Machine-learning estimates, not calculations

1. I41/amd WB(001) on Pm-3m ScRh3(100): ML-estimated r2SCAN+rVV10 work of separation 5 J m⁻²
2. cubic Cu3Au(110) on a trigonal BaSb2O6(10-11) substrate: ML-estimated r2SCAN+rVV10 (remark: this method failed a lab check: work of separation) work of separation 1.4 J m⁻²
3. P-421c Pd4Se(100) on Cm InGa3N4(010) [wurtzite (11-20)]: ML-estimated r2SCAN+rVV10 (remark: this method failed a lab check: work of separation) work of separation 2.6 J m⁻²
4. P4/nmm AgLaOS(001) on P-43m Cu3NbSe4(100): ML-estimated r2SCAN+rVV10 work of separation 1.3 J m⁻²
5. I41md NbP(001) on Fm-3m Al(110): ML-estimated r2SCAN+rVV10 work of separation 3.5 J m⁻²
6. R-3 ZnPdF6(0001) on Fd-3m C(111): ML-estimated r2SCAN+rVV10 work of separation 1.7 J m⁻²
7. tetragonal CuAlTe2(110) on a cubic KI(100) substrate: ML-estimated r2SCAN+rVV10 work of separation 0.2 J m⁻²
8. cubic V(100) on a SiO2(100) (P41212) substrate: ML-estimated r2SCAN+rVV10 (remark: this method failed a lab check: work of separation) work of separation 2.7 J m⁻²